Ga5 Na1 S8 in P4̄2m, (001) face
functional: ML-r2SCAN+rVV10
surface formation energy: 0.38 J m⁻²

Ag2 In1 Y3 in P3̄m1, (101̄0) face
functional: ML-r²SCAN
surface formation energy: 1.19 J m⁻²

P2 Pt1 S1 Sc10 Se3 in P4/nmm, (102) face
functional: ML-GGA-PBEsol
surface formation energy: 1.08 J m⁻²

Cs1 Mg1 P3 Zn3 in Pmm2, (100) face
functional: ML-r²SCAN
surface formation energy: 0.48 J m⁻²